Formula & Space group & Theory & Result \\
\hline
Sn$_{2}$Zr$_{5}$Sb & #140 & ML-r2SCAN meta-GGA & bare plasma frequency ω$_{pl}$ 2.49 eV \\
Ti3NbAl2C2 & P3m1 & ML-r2SCAN meta-GGA & bare plasma frequency ω$_{pl}$ 3.31 eV \\
ZnCu$_{2}$Y & #59 & ML-r2SCAN meta-GGA & bare plasma frequency ω$_{pl}$ 4.76 eV \\
Pd$_{9}$Ni$_{3}$Co$_{3}$ZnCa$_{6}$Se$_{12}$ & #5 & ML-r2SCAN meta-GGA & bare plasma frequency ω$_{pl}$ 1.18 eV \\
NiScGe$_{3}$ & #65 & ML-r2SCAN meta-GGA & bare plasma frequency ω$_{pl}$ 4.04 eV \\
Ag5Te3Se2 & P63/mmc & ML-r²SCAN+rVV10 & bare plasma frequency ω$_{pl}$ 2.78 eV \\
Cu$_{4}$FeAl$_{14}$Y & #162 & ML-r²SCAN, from the Fermi surface & directionally averaged Drude plasma energy 3.83 eV \\
BaGa$_{4}$Ge$_{2}$Pt & #2 & ML-r2SCAN meta-GGA & bare plasma frequency ω$_{pl}$ 3.80 eV \\
In$_{3}$Pd$_{12}$Ta & #123 & ML-r2SCAN meta-GGA & bare plasma frequency ω$_{pl}$ 3.15 eV \\
Zn$_{2}$Ir$_{2}$Ba$_{2}$B & #12 & ML-r2SCAN meta-GGA & bare plasma frequency ω$_{pl}$ 3.03 eV \\
Pt$_{3}$Pd$_{12}$IrCoMn$_{3}$Ti$_{4}$ & #12 & ML-r2SCAN meta-GGA & bare plasma frequency ω$_{pl}$ 2.70 eV \\
V$_{3}$C$_{2}$ & #166 & ML-r²SCAN, from the Fermi surface & directionally averaged Drude plasma energy 4.40 eV \\
Cr$_{4}$TiZr & #127 & ML-r2SCAN meta-GGA & bare plasma frequency ω$_{pl}$ 2.70 eV \\
Sn$_{14}$CoAl$_{10}$MgBa$_{14}$ & #194 & ML-r2SCAN meta-GGA & bare plasma frequency ω$_{pl}$ 1.42 eV \\
GaCuYCa & #216 & ML-r2SCAN meta-GGA & bare plasma frequency ω$_{pl}$ 4.78 eV \\
Co$_{3}$Ti$_{2}$Sc & #123 & ML-r2SCAN meta-GGA & bare plasma frequency ω$_{pl}$ 4.03 eV \\
Sc3Fe6Ag3Ge5C3 & Cmcm & ML-r2SCAN meta-GGA & bare plasma frequency ω$_{pl}$ 1.85 eV \\
Ta$_{2}$TeInC & #123 & ML-r2SCAN meta-GGA & bare plasma frequency ω$_{pl}$ 4.52 eV \\
GaNi$_{3}$Si$_{4}$ & #6 & ML-r2SCAN meta-GGA & Drude plasma frequency calculated with r2SCAN 5.18 eV \\
Ru$_{15}$Sn$_{8}$Ga$_{4}$Ta$_{5}$ & #140 & ML-r2SCAN meta-GGA & bare plasma frequency ω$_{pl}$ 2.19 eV \\
Au$_{23}$Sn$_{8}$Ca$_{3}$ & #142 & ML-r2SCAN meta-GGA & bare plasma frequency ω$_{pl}$ 3.38 eV \\
yttrium trialuminide & #221 & ML-r²SCAN, from the Fermi surface & directionally averaged Drude plasma energy 6.12 eV \\
Co$_{2}$Cs$_{3}$Br$_{8}$ & #166 & ML-r²SCAN+U+rVV10 & bare plasma frequency ω$_{pl}$ 0.71 eV \\
Zn$_{6}$Ag$_{3}$Ba$_{2}$ & #189 & ML-r2SCAN meta-GGA & bare plasma frequency ω$_{pl}$ 4.05 eV \\